Machine-learning estimates, not calculations

Within ML-estimated r2SCAN+rVV10, cubic IrAs3(100) deposited on hexagonal LaSeF(10-10) is found to have a separation work of 0.51 J m-2.
Within ML-estimated r2SCAN+rVV10, Pnma PtGe(001) on I4/mcm Mo2B(101) is found to have a separation work of 3.49 J m-2.
Pb(111) on Si-ended Mo5Si3(110) (W5Si3 structure) was studied in ML-estimated r2SCAN+rVV10 (remark: this method has passed no lab check, and failed one on pairs that react), where its ideal work of separation (W_sep) equals 1.18 J m-2.
Within ML-estimated r2SCAN+rVV10, rhombohedral As(0001) deposited on cubic ZrO2(111) (remark: this method failed a lab check: work of separation) is found to have a separation work of 0.49 J m-2.